* Mo3Be in contact with amorphous ZrO2: ML-DFT-r2SCAN (remark: a learned potential made the glass) work of separation with slabs frozen at the interface geometry 3.0 J m⁻²
* Be3Ta in contact with amorphous ZrO2: ML-DFT-r2SCAN (remark: a learned potential made the glass) work of separation with slabs frozen at the interface geometry 3.5 J m⁻²
* Ni3Tl in contact with amorphous ZrO2: ML-DFT-r2SCAN (remark: a learned potential made the glass) work of separation with slabs frozen at the interface geometry 0.6 J m⁻²
* Ni3Zr on amorphous HfO2: ML-DFT-r2SCAN (remark: a learned potential made the glass) work of separation with slabs frozen at the interface geometry 2.8 J m⁻²
* MoIr in contact with amorphous Al2O3: ML-DFT-r2SCAN (remark: a learned potential made the glass) work of separation with slabs frozen at the interface geometry 2.2 J m⁻²
* Hf3Si on amorphous SiO2: ML-DFT-r2SCAN (remark: a learned potential made the glass) work of separation with slabs frozen at the interface geometry 2.5 J m⁻²
* Au3Nb in contact with amorphous Al2O3, interfacial oxygen 4.5 nm⁻²: ML-DFT-r2SCAN (remark: a learned potential made the glass) work of separation with slabs frozen at the interface geometry 2.4 J m⁻²
* largely disordered TlZn in contact with amorphous Al2O3: ML-DFT-r2SCAN (remark: a learned potential made the glass) work of separation with slabs frozen at the interface geometry 0.5 J m⁻²
* crystalline NbTiN2 on amorphous Al2O3 with 7 O/nm² between them: ML-DFT-r2SCAN (remark: a learned potential made the glass) work of separation with slabs frozen at the interface geometry 3.9 J m⁻²
* Ir3Ti in contact with amorphous HfSiO4: ML-DFT-r2SCAN (remark: a learned potential made the glass) work of separation with slabs frozen at the interface geometry 1.5 J m⁻²
* PtSi3 on amorphous HfSiO4 with 2 O/nm² between them: ML-DFT-r2SCAN (remark: a learned potential made the glass) work of separation with slabs frozen at the interface geometry 1.6 J m⁻²
* largely disordered NiSc in contact with amorphous Al2O3: ML-DFT-r2SCAN (remark: a learned potential made the glass) work of separation with slabs frozen at the interface geometry 4.2 J m⁻²
* crystalline AgTiN2 on amorphous ZrO2 with 2 O/nm² between them: ML-DFT-r2SCAN (remark: a learned potential made the glass) work of separation with slabs frozen at the interface geometry 3.2 J m⁻²
* Sb in contact with amorphous ZrO2, interfacial oxygen 2 nm⁻²: ML-DFT-r2SCAN (remark: a learned potential made the glass) work of separation with slabs frozen at the interface geometry 1.3 J m⁻²
* Mg3W in contact with amorphous Al2O3: ML-DFT-r2SCAN (remark: a learned potential made the glass) work of separation with slabs frozen at the interface geometry 1.7 J m⁻²
* crystalline Ir3Ta in contact with amorphous HfSiO4: ML-DFT-r2SCAN (remark: a learned potential made the glass) work of separation with slabs frozen at the interface geometry 2.0 J m⁻²
* Ni3Sb in contact with amorphous Al2O3: ML-DFT-r2SCAN (remark: a learned potential made the glass) work of separation with slabs frozen at the interface geometry 0.4 J m⁻²
* crystalline Hf3AlC4 in contact with amorphous HfSiO4, interfacial oxygen 4.5 nm⁻²: ML-DFT-r2SCAN (remark: a learned potential made the glass) work of separation with slabs frozen at the interface geometry 2.2 J m⁻²
* InTa on amorphous HfSiO4 with 7 O/nm² between them: ML-DFT-r2SCAN (remark: a learned potential made the glass) work of separation with slabs frozen at the interface geometry 1.4 J m⁻²
* largely disordered Tl3Hf in contact with amorphous Al2O3: ML-DFT-r2SCAN (remark: a learned potential made the glass) work of separation with slabs frozen at the interface geometry 1.2 J m⁻²
* crystalline ReTa in contact with amorphous SiO2: ML-DFT-r2SCAN (remark: a learned potential made the glass) work of separation with slabs frozen at the interface geometry 2.4 J m⁻²
* BaMg in contact with amorphous SiO2: ML-DFT-r2SCAN (remark: a learned potential made the glass) work of separation with slabs frozen at the interface geometry 2.5 J m⁻²
* crystalline IrTc in contact with amorphous Al2O3: ML-DFT-r2SCAN (remark: a learned potential made the glass) work of separation with slabs frozen at the interface geometry 1.8 J m⁻²
* Tl3Nb in contact with amorphous ZrO2: ML-DFT-r2SCAN (remark: a learned potential made the glass) work of separation with slabs frozen at the interface geometry 0.4 J m⁻²